Estimated by a model fitted to DFT

| Crystal | Method | Remark | Result |
|---|---|---|---|
| Pm-3m ScPd3(100) on Im-3 IrP3(100) | surrogate r2SCAN+rVV10 | this method failed a lab check: work of separation | ideal work of separation (W_sep) 3.68 J/m² |
| Cd(0001) on Ti-ended Ti2GaC(0001) (211 MAX structure) | surrogate r2SCAN+rVV10 | this method has passed no lab check, and failed one on pairs that react | separation work 3.12 J/m² |
| rhombohedral InSe(0001)/BaCu2S2(101) | surrogate r2SCAN+rVV10 | - | ideal work of separation (W_sep) 0.27 J/m² |
| Cu15Si4(100)/SiC2N4(100) | surrogate r2SCAN+rVV10 | this method failed a lab check: work of separation | ideal work of separation (W_sep) 0.92 J/m² |
| Mo3Te4(10-11)/TiSi2(010) (Cmcm) | surrogate r2SCAN+rVV10 | - | ideal work of separation (W_sep) 1.68 J/m² |
| Fm-3m Pt(110) on Pm-3m HoHg(110) | surrogate r2SCAN+rVV10 | - | ideal work of separation (W_sep) 4.53 J/m² |
| Ta(100)/Cu(111) | surrogate r2SCAN+rVV10 | - | ideal work of separation (W_sep) 3.62 J/m² |
| R-3m LaSb5O12(10-14) on R-3c GaF3(01-12) | surrogate r2SCAN+rVV10 | - | ideal work of separation (W_sep) 0.71 J/m² |